A fitted model's guesses for known or invented materials (not first-principles results)

CuZn(110) on top of CaSnO₃(001) was studied in ML-r²SCAN+rVV10 with HSE06 band edges, where its n-SBH equals 0.75 eV.